Values estimated by a neural network for possibly hypothetical materials (not first-principles results):

| crystal | theory | remark | result |
|---|---|---|---|
| interface of Mg0.125Cd0.1875Zn0.6875O with Ga0.875Al0.125N on In0.125Ga0.875N(0001) | ML-HSE06+SOC | this method failed a lab check | conduction-band offset (Al0.125Ga0.875N minus Mg0.125Cd0.1875Zn0.6875O) 0.70 eV |
| interface of In0.4375Al0.5625As0.25Sb0.75 with GaSb0.75As0.25 on GaSb(001) | ML-HSE06+SOC | this method failed a lab check | conduction-band offset (GaAs0.25Sb0.75 minus In0.4375Al0.5625As0.25Sb0.75) -0.51 eV |
| In0.125Al0.4375Ga0.4375As/ZnS0.3125Te0.6875 on Al0.8125Ga0.1875As(001) | ML-HSE06+SOC | this method failed a lab check | conduction-band offset (ZnS0.3125Te0.6875 minus In0.125Al0.4375Ga0.4375As) 0.13 eV |
| interface of Ge0.4375Si0.5625 with Zn0.0625Cd0.375Mg0.5625S on Si0.5Ge0.5(001) | ML-HSE06+SOC | this method failed a lab check | conduction-band offset (Zn0.0625Cd0.375Mg0.5625S minus Si0.5625Ge0.4375) 0.07 eV |
| In0.0625Al0.9375Sb/Hg0.3125Mg0.6875Se on GaSb(001) | ML-HSE06+SOC | this method failed a lab check | conduction-band offset (Hg0.3125Mg0.6875Se minus In0.0625Al0.9375Sb) -1.00 eV |
| interface of Al0.875Ga0.125As0.5P0.5 with GaP0.5As0.5 on GaSb(001) | ML-HSE06+SOC | this method failed a lab check | conduction-band offset (GaAs0.5P0.5 minus Al0.875Ga0.125As0.5P0.5) -0.13 eV |
| interface of In0.0625Ga0.9375As0.375Sb0.625 with Ga0.0625In0.9375P on Ge(110) | ML-HSE06+SOC | this method failed a lab check | conduction-band offset (In0.9375Ga0.0625P minus In0.0625Ga0.9375As0.375Sb0.625) -0.06 eV |
| interface of GaSb0.25As0.75 with Ga0.3125Al0.6875As on GaAs(001) | ML-HSE06+SOC | this method failed a lab check | conduction-band offset (Al0.6875Ga0.3125As minus GaAs0.75Sb0.25) 0.22 eV |
| interface of GaAs with Ga0.5In0.5As on GaAs(001) | ML-HSE06+SOC | this method failed a lab check | conduction-band offset (In0.5Ga0.5As minus GaAs) -0.35 eV |
| interface of Ga0.875In0.125P with AlP on In0.3125Ga0.6875As(110) | ML-HSE06+SOC | this method failed a lab check | conduction-band offset (AlP minus In0.125Ga0.875P) -0.08 eV |
| interface of Cd0.4375Zn0.5625S with Al0.75In0.25As on GaAs(001) | ML-HSE06+SOC | this method failed a lab check | conduction-band offset (In0.25Al0.75As minus Zn0.5625Cd0.4375S) 0.47 eV |
| interface of Ga0.5Al0.5P with Mg0.3125Zn0.6875Se on GaAs(001) | ML-HSE06+SOC | this method failed a lab check | conduction-band offset (Zn0.6875Mg0.3125Se minus Al0.5Ga0.5P) 0.16 eV |
| interface of Si0.75Ge0.1875Sn0.0625 with Si0.71875Ge0.15625Sn0.125 on GaAs(001) | ML-HSE06+SOC | this method failed a lab check | conduction-band offset (Si0.71875Ge0.15625Sn0.125 minus Si0.75Ge0.1875Sn0.0625) 0.12 eV |
| interface of In0.25Al0.75As0.3125Sb0.6875 with AlSb0.8125As0.1875 on In0.625Al0.375As(001) | ML-HSE06+SOC | this method failed a lab check | conduction-band offset (AlAs0.1875Sb0.8125 minus In0.25Al0.75As0.3125Sb0.6875) -0.07 eV |
| Al0.4375Ga0.5625Sb/GaSb on MgTe(001) | ML-HSE06+SOC | this method failed a lab check | conduction-band offset (GaSb minus Al0.4375Ga0.5625Sb) -0.34 eV |
| In0.4375Al0.5625As/In0.625Ga0.375As on GaSb(001) | ML-HSE06+SOC | this method failed a lab check | conduction-band offset (In0.625Ga0.375As minus In0.4375Al0.5625As) -0.65 eV |